Neither calculated nor measured, every value below is a machine-learned model's estimate of what the named method would find. Some random noise has been added.

ML-HSE06 incremental interstitial binding energy for the complex formed when H at an interstitial site joins the dopant-decorated vacancy Si3V in α-Ge (remark: all defects neutral): 2.1 eV.
Note that the ML-HSE06 E_b for neutral defects (positive means attraction) for the Sr_{Si}-F_{i} associate in zinc-blende SiGe (F-43m, ordered alloy structure) is 1.76 eV.
Result for the defect in diamond-cubic Ge (Fd-3m) made by adding the Ta_i defect to a dopant-vacancy complex of composition SV (remark: all defects neutral), ML-HSE06 level, binding energy of the added interstitial: 3.2 eV.
The ML-HSE06 data give the binding energy E_b for neutral defects (positive means attraction) for a substitutional Ru dopant adjacent to a substitutional Mo dopant in Ge as 1.16 eV.
Q: What is the ML-HSE06 incremental binding energy (separate cluster and interstitial minus the combined complex, all neutral) for the complex formed when an interstitial B atom joins the vacancy-dopant cluster Ga2V in Si? A: 5.85 eV.
